{"compound": "CsCrVCl6", "space_group": "P312, trigonal", "method": "ML-r²SCAN+rVV10 shifted to the HSE06 gap", "direct-transition absorption onset at α = 10 × 10⁴ cm⁻¹ [eV]": 2.48}
{"compound": "C9H18F4O6", "space_group": "P-1, triclinic", "method": "ML-r²SCAN+rVV10 shifted to the HSE06 gap", "direct-transition absorption onset at α = 10 × 10⁴ cm⁻¹ [eV]": 8.73}
{"compound": "Cs2NaLuI6", "space_group": "Fm-3m, cubic", "method": "ML-r²SCAN+rVV10 shifted to the HSE06 gap", "direct-transition absorption onset at α = 10 × 10⁴ cm⁻¹ [eV]": 4.89}
{"compound": "FrCuF4", "space_group": "Immm, orthorhombic", "method": "ML-r²SCAN shifted to the HSE06 gap", "direct-transition absorption onset at α = 10 × 10⁴ cm⁻¹ [eV]": 4.09}
{"compound": "Sc2ZrS5", "space_group": "C222, orthorhombic", "method": "ML-r²SCAN shifted to the HSE06 gap", "direct-transition absorption onset at α = 10 × 10⁴ cm⁻¹ [eV]": 2.81}
{"compound": "Mg3CdO4", "space_group": "Pmmm, orthorhombic", "method": "ML-r²SCAN shifted to the HSE06 gap", "direct-transition absorption onset at α = 10 × 10⁴ cm⁻¹ [eV]": 5.08}
{"compound": "Sr2Ta2PdPtO11", "space_group": "P21/c, monoclinic", "method": "ML-r²SCAN shifted to the HSE06 gap", "direct-transition absorption onset at α = 10 × 10⁴ cm⁻¹ [eV]": 3.39}
{"compound": "La6BiBr3O6", "space_group": "P4/nmm, tetragonal", "method": "ML-r²SCAN shifted to the HSE06 gap + spin-orbit coupling", "direct-transition absorption onset at α = 10 × 10⁴ cm⁻¹ [eV]": 2.30}